Estimated by a model fitted to DFT

ferroelectric orthorhombic HfO2, Nb-on-Hf substitution complexed with Fe at an interstitial site
functional: ML-estimated HSE06 hybrid DFT
E_bind for Nb_Hf^• + Fe_i^•••• → (Nb_Hf-Fe_i)^••••• (energy cost of separating the pair): -0.36 eV

MgO, V_O-mediated P_O diffusion, charge state 0
functional: ML-estimated HSE06 hybrid DFT
migration barrier: 3.92 eV

GaN, F-on-N substitution complexed with a Na-on-Ga substitution
functional: ML-HSE06 hybrid DFT
E_bind for E_F at the CBM (energy cost of separating the pair): 1.96 eV

ZrSiO4 (I4_1/amd, No. 141), Cu-on-Zr substitution complexed with a Ga-on-Si substitution
functional: ML-predicted HSE06 hybrid DFT
E_bind for Cu_Zr′ + Ga_Si′ → (Cu_Zr-Ga_Si)′′ (energy cost of separating the pair): 0.07 eV